Estimates for ideal, clean interfaces

According to ML-estimated r2SCAN+rVV10, the bcc W(111)/Ta5N6(0001) interface has a work of separation of 3.6 J/m².
According to ML-estimated r2SCAN+rVV10, P-6m2 MoP(0001) on Fm-3m K2PdCl6(111) (remark: this method failed a lab check: work of separation) has a work of separation of 2.4 J/m².